Estimated by a model fitted to DFT

We ran ML-predicted r²SCAN+rVV10 on a film of L10 MnPt(101) on rhombohedral NaLuS₂(0001) (remark: this method failed a lab check: work of separation) and found that its work of separation (WoS) is 0.44 J m⁻².
When a film of cubic LaNi₂(111) on γ-AgI(111)B is calculated with ML-predicted r²SCAN+rVV10 (remark: this method failed a lab check: work of separation), the work of separation (WoS) is 1.6 J m⁻².
When P6/mmm YGa2(11-20) on P4/mmm K2PtCl4(100) is calculated with ML-predicted r²SCAN+rVV10 (remark: this method failed a lab check: work of separation), the work of separation (WoS) is 0.36 J m⁻².
We ran ML-predicted r²SCAN+rVV10 on a film of hexagonal ScB₂(0001) on tetragonal Ir₃Si(101) and found that its work of separation (WoS) is 5.43 J m⁻².
We ran ML-predicted r²SCAN+rVV10 on a film of fcc Pt(110) on orthorhombic Bi₂SiO₅(110) (remark: this method failed a lab check: work of separation) and found that its work of separation (WoS) is 1.4 J m⁻².
We ran ML-predicted r²SCAN+rVV10 on a film of cubic ZrRu(100) on α-Pt₂Si(100) and found that its work of separation (WoS) is 4.15 J m⁻².
When Fm-3m Rb2PtCl6(110) on Fm-3m SrTe(100) is calculated with ML-predicted r²SCAN+rVV10, the work of separation (WoS) is 0.29 J m⁻².
When a film of rhombohedral PdCoO₂(011̄5) on α-W(100) is calculated with ML-predicted r²SCAN+rVV10, the work of separation (WoS) is 4.45 J m⁻².
When a film of cubic LaRh₂(111) on cubic Ca(100) is calculated with ML-predicted r²SCAN+rVV10, the work of separation (WoS) is 1.97 J m⁻².
We ran ML-predicted r²SCAN+rVV10 on a film of rhombohedral NaHF₂(112̄0) on rhombohedral RhF₃(011̄2) and found that its work of separation (WoS) is 1.52 J m⁻².
We ran ML-predicted r²SCAN+rVV10 on a film of rhombohedral GaF₃(101̄4) on orthorhombic ScAlN₂(110) [wurtzite (10-10)] and found that its work of separation (WoS) is 2.78 J m⁻².
When a film of hexagonal Ni₃N(112̄1) on rhombohedral TlBiS₂(0001) is calculated with ML-predicted r²SCAN+rVV10 (remark: this method failed a lab check: work of separation), the work of separation (WoS) is 0.87 J m⁻².
We ran ML-predicted r²SCAN+rVV10 on a film of cubic Mo₃Si(110) on CsCl-type SmRh(110) and found that its work of separation (WoS) is 3.9 J m⁻².
When a film of cubic CoSi(110) on monoclinic TaSe₃(001) is calculated with ML-predicted r²SCAN+rVV10, the work of separation (WoS) is 0.83 J m⁻².
When Pm-3m Fe4N(111) on R-3 La4Ti3O12(01-12) is calculated with ML-predicted r²SCAN+rVV10 (remark: this method failed a lab check: work of separation), the work of separation (WoS) is 1.61 J m⁻².
We ran ML-predicted r²SCAN+rVV10 on a film of trigonal MgI₂(0001) on rhombohedral RbLuSe₂(0001) and found that its work of separation (WoS) is 0.21 J m⁻².
When Im-3m W(100) on F-43m YNiSb(100) is calculated with ML-predicted r²SCAN+rVV10 (remark: this method failed a lab check: work of separation), the work of separation (WoS) is 3.2 J m⁻².
We ran ML-predicted r²SCAN+rVV10 on a film of trigonal PtSe₂(0001) on rhombohedral Sb₂TeSe₂(0001) (remark: this method failed a lab check: work of separation) and found that its work of separation (WoS) is 0.31 J m⁻².
When a film of hexagonal Zr₅Ge₃(101̄0) on tetragonal CuBSe₂(101) is calculated with ML-predicted r²SCAN+rVV10 (remark: this method failed a lab check: work of separation), the work of separation (WoS) is 2.45 J m⁻².
When Cmc21 Rb2Se3(110) on P-421m BaS3(101) is calculated with ML-predicted r²SCAN+rVV10, the work of separation (WoS) is 0.56 J m⁻².
When a film of cubic FeSi(110) on monoclinic BaBiO₃(111) is calculated with ML-predicted r²SCAN+rVV10, the work of separation (WoS) is 2.83 J m⁻².
We ran ML-predicted r²SCAN+rVV10 on F-43m TaRuSb(110) on Pnnm PtO2(010) and found that its work of separation (WoS) is 4.3 J m⁻².
When a film of hexagonal Sc₅Si₃(101̄0) on cubic TmAu(110) is calculated with ML-predicted r²SCAN+rVV10, the work of separation (WoS) is 2.39 J m⁻².
We ran ML-predicted r²SCAN+rVV10 on a film of hexagonal PdTe(101̄0) on cubic Mg₂Sn(111) (remark: this method failed a lab check: work of separation) and found that its work of separation (WoS) is 0.83 J m⁻².